Estimated by a model fitted to DFT

Task: estimate the ML-predicted r2SCAN+rVV10 result for R-3c LaAlO3(10-14) on Fm-3m KCl(110).
Answer: interface separation energy 0.5 J m-2

Task: estimate the ML-predicted r2SCAN+rVV10 result for P6/mmm MgB2(10-10) on Pnma NiSi(111).
Answer: interface separation energy 3.8 J m-2

Q: What does ML-predicted r2SCAN+rVV10 give for silver aluminum selenide (101) covered by zirconium diboride (10-11) (remark: this method failed a lab check: work of separation)?
A: The interface separation energy is 1.5 J m-2.

Task: estimate the ML-predicted r2SCAN+rVV10 result for RbTmS2(10-11) covered by molybdenum(111) (remark: this method failed a lab check: work of separation).
Answer: interface separation energy 1.4 J m-2

Q: What does ML-predicted r2SCAN+rVV10 give for Pbcn W2C(010) on Pm-3m NdHg(111)?
A: The interface separation energy is 3.6 J m-2.

Q: What does ML-predicted r2SCAN+rVV10 give for Pnnm CrB4(001) on R-3m CaCN2(01-12) (remark: this method failed a lab check: work of separation)?
A: The interface separation energy is 1.2 J m-2.

Q: What does ML-predicted r2SCAN+rVV10 give for SiGe(110) covered by potassium hexachloroplatinate (110)?
A: The interface separation energy is 0.8 J m-2.

Task: estimate the ML-predicted r2SCAN+rVV10 result for dinickel boride (211) covered by nickel monosilicide (001).
Answer: interface separation energy 3.9 J m-2

Q: What does ML-predicted r2SCAN+rVV10 give for sodium fluoride (100) covered by trimolybdenum silicide (100) (remark: this method failed a lab check: work of separation)?
A: The interface separation energy is 0.6 J m-2.

Task: estimate the ML-predicted r2SCAN+rVV10 result for zinc tin arsenide (101) covered by indium(101) (remark: this method failed a lab check: work of separation).
Answer: interface separation energy 0.9 J m-2

Task: estimate the ML-predicted r2SCAN+rVV10 result for Pm-3m YPd3(110) on Pm-3m SrTl(110).
Answer: interface separation energy 2.8 J m-2

Q: What does ML-predicted r2SCAN+rVV10 give for Na3OCl(110) covered by dysprosium(0001) (remark: this method failed a lab check: work of separation)?
A: The interface separation energy is 1.2 J m-2.

Q: What does ML-predicted r2SCAN+rVV10 give for CuAl(001) covered by PaAs2(001)?
A: The interface separation energy is 2 J m-2.

Task: estimate the ML-predicted r2SCAN+rVV10 result for Cmcm SrSn(010) on R-3m Bi4Te3(10-14) (remark: this method failed a lab check: work of separation).
Answer: interface separation energy 1 J m-2

Task: estimate the ML-predicted r2SCAN+rVV10 result for niobium carbide (100) covered by IrGe4(10-11).
Answer: interface separation energy 1.8 J m-2

Task: estimate the ML-predicted r2SCAN+rVV10 result for Pm-3m TmIn3(100) on Fm-3m Pt(100).
Answer: interface separation energy 4.4 J m-2